Within ML-r²SCAN+rVV10 with HSE06 band edges, the 1L PbI2/Cd(0001) interface (remark: this method failed a lab check) is found to have an electron barrier height of -0.3 eV.
Within ML-r2SCAN, the (131) surface of LaLu3Te6 in C2/m is found to have a VBM depth below vacuum of 5.3 eV.
Within ML-r2SCAN, the (10-1) surface of GaTa3N6 in P21/m (from the bulk band edges) is found to have a VBM depth below vacuum of 5.6 eV.
Within ML-r²SCAN+rVV10, La2Ir2GeCo in P4mm, #99 is found to have a bulk elastic modulus of 97 GPa.
Within ML-r²SCAN with HSE06 band edges, the interface between MgLa and α-Ga2O3(0001) (remark: this method failed a lab check) is found to have an electron barrier height of -0.1 eV.
Mg3Ga2Ge3 in Pbca was studied in ML-r2SCAN, where its bulk elastic modulus equals 59 GPa.
the a-SiO2/a-HfO2 interface with P–Be oxide interlayer (cation ratio 75:25) was studied in ML-r2SCAN (remark: a learned potential made the glass; this method failed a lab check; the HfO2 is largely crystalline), where its change in threshold voltage equals -0.31 V.
Pnma PtGe(101) on R-3m Ca2AsI(0001) was studied in ML-r²SCAN+rVV10 (remark: this method failed a lab check), where its work of separation per unit area equals 0.4 J m-2.